Machine-learning estimates, not calculations

Formula; Theory; Remark; Work of separation [J/m²]
P2_1/c MoO2(10-1) deposited on Pm-3m YPd3(110); ML-predicted r2SCAN+rVV10; -; 1.84
Al(001) on TaC(110) (rock salt structure); ML-predicted r2SCAN+rVV10; this method has passed no lab check, and failed one on pairs that react; 3.51
P6_3/mmc Zn(0001) deposited on Cmcm YSi(001); ML-predicted r2SCAN+rVV10; -; 1.69
Cmcm NiB(111) deposited on Pm-3m NbRh3(100); ML-predicted r2SCAN+rVV10; -; 4.5
Cmcm NbB(001) deposited on Fm-3m Na2Te(110); ML-predicted r2SCAN+rVV10; this method failed a lab check: work of separation; 0.99
I4_1/amd YSi2(001) deposited on R-3m NaHoS2(10-14); ML-predicted r2SCAN+rVV10; this method failed a lab check: work of separation; 0.67
Fd-3m PrPt2(111) deposited on Ccce AuSn4(110); ML-predicted r2SCAN+rVV10; -; 2.48
Pm-3m TbHg(110) deposited on P-3m1 Ho2O2Se(01-11); ML-predicted r2SCAN+rVV10; this method failed a lab check: work of separation; 1.68
F-43m CdTe(100) on Fm-3m CrN(100); ML-predicted r2SCAN+rVV10; -; 0.67
Im-3m Cr(100) deposited on R-3m Ba3Nb2O8(0001); ML-predicted r2SCAN+rVV10; this method failed a lab check: work of separation; 0.46
P6_3/mmc Ti2GaC(0001) deposited on P4_2/mnm RuO2(100); ML-predicted r2SCAN+rVV10; -; 5.49
I4/mmm Na2HgO2(001) deposited on Fm-3m Ar(100); ML-predicted r2SCAN+rVV10; -; 0.08
P-3m1 TiSe2(0001) deposited on P6/mmm TaB2(0001); ML-predicted r2SCAN+rVV10; -; 2.05
Fd-3m LuRh2(100) deposited on Fm-3m Au(100); ML-predicted r2SCAN+rVV10; -; 3.6
Fe(110)/C(0001) (graphite structure) interface; ML-predicted r2SCAN+rVV10; this method failed its lab check; 0.62
Fddd Ag2SO4(111) deposited on I4_1/amd HfSiO4(110); ML-predicted r2SCAN+rVV10; -; 0.88